{"formula": "Ca3 Ni8 Y1", "sg": "R3m", "xc": "ML-r2SCAN", "hyperbolic spectral bandwidth Δ(ħω) [eV]": 0.000}
{"formula": "CuIn2Ga6", "sg": "P2/m", "xc": "ML-r2SCAN", "hyperbolic spectral bandwidth Δ(ħω) [eV]": 0.000}